Machine-learning estimates for possibly hypothetical materials.

We ran an ML model of a learned potential on amorphous Sb₀.₃₉S₀.₂₅Se₀.₂₄Ga₀.₁₂ and found that its mass density ρm is 4.89 g/cc.

When amorphous Se₀.₇₂Ge₀.₂₁Si₀.₀₇ is calculated with an ML model of a learned potential, the mass density ρm is 3.69 g/cc.

We ran an ML model of a learned potential on amorphous Si49Sc46Mg5 oxynitride with 14% N and found that its mass density ρm is 3.09 g/cc.

When amorphous As14Sb37Se16Te33 is calculated with an ML model of a learned potential, the mass density ρm is 5.69 g/cc.